Surrogate-model predictions

- corundum (Al2O3), complex of Nb replacing an Al atom and an extra, interstitial Cu atom: ML-predicted HSE06 (remark: shallow levels aren't counted) transition level above valence band (-2/-3) 8.04 eV
- CaF2, Lu_Ca with a neighbouring V_Ca [-1], fluorite-type: ML-r2SCAN diffusion barrier 2.78 eV